compound, space group, case, theory, remark, result
half-Heusler HoPtSb, -, Ho vacancy (VHo), ML-HSE06 hybrid DFT, further charges may be stable; 4f levels left out, donor level (1+/0) above Ev 0.01 eV
ZnHf4Se8, "F-43m, no. 216", -, ML-r²SCAN+rVV10, -, ΔEf -1.40 eV per atom
Rb3La2YS6, "C2/m, no. 12", -, ML-r²SCAN+rVV10, -, hole effective mass 1.44 mₑ
YHfNbO6, "P1, no. 1", (100) face, ML-r2SCAN meta-GGA, -, E_vac − E_VBM 6.98 eV
Cu4Bi3P3, "P-3m1, no. 164", (11-21) face, ML-r2SCAN meta-GGA, -, work function Φ 4.37 eV
V(110) on Pd2Si(0001) (Fe2P structure), -, -, ML-r²SCAN+rVV10, this method failed a lab check, work of interfacial separation per unit area 3.93 J/m²
β-Al1.5Ga0.5O3/β-Al1.25In0.25Ga0.5O3 on β-Al0.5In0.25Ga1.25O3(001), -, -, an ML model of a dielectric-dependent hybrid with spin–orbit coupling, this method failed a lab check, VBO (β-Al1.5Ga0.5O3 − β-Al1.25In0.25Ga0.5O3) -0.07 eV
FeThTe, F-43m, -, ML-r2SCAN meta-GGA, without LO-TO splitting, highest Γ-point phonon frequency 180 1/cm
Y3AlO6, "Cmc21, no. 36", substitutional N impurity at the O site (NO), ML-HSE06 hybrid DFT, further charges may be stable, acceptor level (0/1−) above Ev 2.20 eV
amorphous Hf55Ca24Zr11Si10 oxide, -, -, ML-r²SCAN+rVV10, a learned potential made the glass, modulus of elasticity in tension 116 GPa
Fe3Si7, Im-3m, -, ML-r2SCAN meta-GGA, -, incompressibility 179 GPa
monolayer SnSe on Ir(111), -, -, ML-r²SCAN+rVV10, -, energy per unit area to separate the interface into unrelaxed slabs 1.81 J/m²
amorphous Si0.7P0.3O1.84N0.2 gate dielectric on ML MoTe2, -, -, ML-r²SCAN with hybrid band edges, a learned potential made the glass; this method failed a lab check, CBO (Si0.7P0.3O1.84N0.2 − MoTe2) 2.28 eV
Ag2MgF4, "P3221, no. 154", -, ML-r2SCAN meta-GGA, -, effective mass of electrons 0.57 mₑ
Ba2ZnSbP, "P21/m, no. 11", -, ML-r²SCAN+rVV10, -, G-modulus 17.7 GPa
RbSH·H2S, "Cmc21, no. 36", "native H interstitial (H_i), in the growth regime where the defect forms most readily", ML-r²SCAN with HSE06 band edges, further charges may be stable, formation energy (EF = Eg/2) 1.32 eV
Bi2NiS5, "C2/m, no. 12", S vacancy (VS), ML-r²SCAN+rVV10 with HSE06 band edges, further charges may be stable, donor level (1+/0) above Ev 0.57 eV
LaNiP2, "Pmmm, no. 47", (041) face, ML-RPBE, -, COOH adsorption energy (RPBE) -0.95 eV
"Co2Si on a Si (110) substrate, with H segregation", -, -, ML-r2SCAN meta-GGA, -, specific interfacial energy 0.69 J/m²
I-42d CdSnP2(101) on Fm-3m CaTe(100), -, -, ML-r²SCAN+rVV10, this method failed a lab check, interface separation energy 0.45 J/m²
Ta2Co on a Ga2AsP (001) substrate, -, -, ML-r²SCAN with HSE06 band edges, this method failed a lab check, Schottky barrier Φn 1.06 eV
hexagonal Co (0001) on orthorhombic AlGaN2 (100) [wurtzite (11-20)], -, -, ML-r²SCAN+rVV10 with HSE06 band edges, this method failed a lab check, Schottky barrier Φn 1.95 eV
Ba6DyV8Cu4Ag7, "P-3m1, no. 164", -, ML-r2SCAN meta-GGA, -, G-modulus 15.4 GPa
Nb3Pb on a Ge (001) substrate, -, -, ML-r²SCAN with HSE06 band edges, this method failed a lab check, Schottky barrier Φn 0.53 eV